According to ML-r2SCAN meta-GGA, the platinum–zirconium anti-site defect pair in Zr4Pt2N (space group Fd-3m, No. 227) (charge: 0) has an energy cost of swapping two nearby atoms of 2.4 eV.

According to ML-r2SCAN meta-GGA, the chromium–aluminum anti-site defect pair in MgAlCrS4 (space group Imma, No. 74) (charge: 0) has an energy cost of swapping two nearby atoms of 0.3 eV.

At the ML-r2SCAN meta-GGA level, the gold–silicon anti-site defect pair in Au5Si (space group Cm, No. 8) (charge: 0) shows an energy cost of swapping two nearby atoms of 0.2 eV.

At the ML-r2SCAN meta-GGA level, the scandium–tellurium anti-site defect pair in Sc6TeO12 (space group R-3, No. 148) (charge: 0) shows an energy cost of swapping two nearby atoms of 2.4 eV.

According to ML-r2SCAN meta-GGA, the lanthanum–yttrium anti-site defect pair in LaYAg2O2Te2 (space group P4mm, No. 99) (charge: 0) has an energy cost of swapping two nearby atoms of 0.0 eV.

At the ML-r²SCAN+rVV10 level, the phosphorus–selenium anti-site defect pair in Y6SbP3Se2 (space group C2/m, No. 12) (charge: 0) shows an energy cost of swapping two nearby atoms of 0.0 eV.

At the ML-r2SCAN meta-GGA level, the tin–niobium anti-site defect pair in niobium-tin (Nb3Sn) (space group Pm-3n, No. 223) (charge: 0) shows an energy cost of swapping two nearby atoms of 0.5 eV.

According to ML-r2SCAN meta-GGA, the cobalt–iron anti-site defect pair in CoFeSi4 (space group P4/mmm, No. 123) (charge: 0) has an energy cost of swapping two nearby atoms of -0.1 eV.

According to ML-r2SCAN meta-GGA, the yttrium–nickel anti-site defect pair in Y2MnNi2 (space group Immm, No. 71) (charge: 0) has an energy cost of swapping two nearby atoms of 2.5 eV.

According to ML-r²SCAN+rVV10, the tellurium–aluminum anti-site defect pair in AlAsTe (space group Pca2_1, No. 29) (charge: 0) has an energy cost of swapping two nearby atoms of 3.0 eV.

At the ML-r2SCAN meta-GGA level, Cu and Ge on each other's sites in VCuGe (space group P-62m) (charge: 0) shows an energy cost of swapping two nearby atoms of 1.0 eV.

At the ML-r2SCAN meta-GGA level, the palladium–titanium anti-site defect pair in Ti2Pd (space group I4/mmm, No. 139) (charge: 0) shows an energy cost of swapping two nearby atoms of 1.5 eV.

At the ML-r2SCAN meta-GGA level, O and Si on each other's sites in Si2O3(CO3) (space group Pmn21) (charge: 0) shows an energy cost of swapping two nearby atoms of 10.6 eV.

At the ML-r2SCAN meta-GGA level, the selenium–germanium anti-site defect pair in Li3GeSe3 (space group R-3, No. 148) (charge: 0) shows an energy cost of swapping two nearby atoms of 4.1 eV.

At the ML-r2SCAN meta-GGA level, the zirconium–germanium anti-site defect pair in Zr13Ge3 (space group Pm-3m, No. 221) (charge: 0) shows an energy cost of swapping two nearby atoms of 0.8 eV.

According to ML-r2SCAN meta-GGA, the silver–nickel anti-site defect pair in Ba2Ag2NiO2Te2 (space group I4/mmm, No. 139) (charge: 0) has an energy cost of swapping two nearby atoms of 0.8 eV.

At the ML-r²SCAN+U level, the chromium–indium anti-site defect pair in Na2InCrF8 (space group Cmmm, No. 65) (charge: 0) shows an energy cost of swapping two nearby atoms of 0.7 eV.

According to ML-r2SCAN meta-GGA, the cesium–antimony anti-site defect pair in Cs2Sb4O11 (space group C2/m, No. 12) (charge: 0) has an energy cost of swapping two nearby atoms of 6.3 eV.

At the ML-r2SCAN meta-GGA level, the silver–magnesium anti-site defect pair in Mg6ZrAg5 (space group Cmc2_1, No. 36) (charge: 0) shows an energy cost of swapping two nearby atoms of 0.2 eV.

According to ML-r2SCAN meta-GGA, Ni and Ge on each other's sites in Ni5AlGe (space group P4/mmm) (charge: 0) has an energy cost of swapping two nearby atoms of 1.1 eV.

At the ML-r²SCAN+rVV10 level, the arsenic–thallium anti-site defect pair in ordered TlAs0.875P0.125 (space group F-43m, No. 216) (charge: 0) shows an energy cost of swapping two nearby atoms of 1.3 eV.

At the ML-r2SCAN meta-GGA level, Sc and Ag on each other's sites in AgPd9Sc2 (space group P4/mmm) (charge: 0) shows an energy cost of swapping two nearby atoms of -0.1 eV.

According to ML-r2SCAN meta-GGA, the strontium–gallium anti-site defect pair in Sr3GaP3 (space group Pnma, No. 62) (charge: 0) has an energy cost of swapping two nearby atoms of 2.7 eV.

According to ML-r2SCAN meta-GGA, the hydrogen–carbon anti-site defect pair in C19H18N2O (space group Cc, No. 9) (charge: 0) has an energy cost of swapping two nearby atoms of 0.6 eV.